README: all listed values are machine-learned estimates of what the stated method would give and should not be cited as calculations or measurements. Some random noise has been added.

The value we adopt for the surrogate r2SCAN interfacial segregation energy (energy at the preferred interface site, taking the semiconductor interior as zero) of the Sb/Si(001) heterointerface hosting an interstitial W atom (remark: an idealized interface) is -0.96 eV.
Using surrogate r2SCAN, we find that the dopant segregation energy (best interface site relative to the semiconductor interior, negative if the interface is preferred) for the C interstitial at the boundary between Si(111) and a film of IrGa (remark: an idealized interface) is about -0.6 eV.
As for an extra Co atom between lattice sites located at the Si(110)/Hf boundary (remark: an idealized interface), the best-site segregation energy (interface minus semiconductor interior) with surrogate r2SCAN comes out at -2.31 eV.
For the MoNi3 (relaxed from COD 1522820)/Si(110) heterointerface hosting substitutional Mg (remark: an idealized interface), the segregation energy expected from surrogate r2SCAN is about -2.8 eV.
Checked the surrogate r2SCAN best-site segregation energy (interface minus semiconductor interior) for a substitutional C atom at the boundary between Si(001) and a film of Si0.9Ge0.1O2 (remark: an idealized interface; a learned potential made the glass) and got -1.4 eV.
What does surrogate r2SCAN give for the dopant segregation energy (positive if the dopant prefers the semiconductor interior to every interface site) of interstitial Ru located at the Si(001)/TiN (rock salt) boundary (remark: an idealized interface)? -1.73 eV.
For reference, the surrogate r2SCAN dopant segregation energy for Al at an interstitial site at an interface site in the La3Se4/Ge(001) stack (remark: an idealized interface) is -1.99 eV.
When the Cu/Ge(110) interface with an interstitial Zr atom (remark: an idealized interface) is treated with surrogate r2SCAN, the best-site segregation energy (interface minus semiconductor interior) is about -2.41 eV.
At the surrogate r2SCAN level, the dopant segregation energy (positive if the dopant prefers the semiconductor interior to every interface site) for an interstitial N atom in the interfacial region of Zr0.6Tm0.4O1.54N0.17/Si(001) (remark: an idealized interface; a learned potential made the glass) is -2.4 eV.
For the H interstitial at an interface site in the Ho0.7Si0.3O1.41N0.16/Ge(001) stack (remark: an idealized interface; a learned potential made the glass), the energy of segregation (dopant at the optimal interface site minus dopant in the semiconductor) expected from surrogate r2SCAN is -2.3 eV.
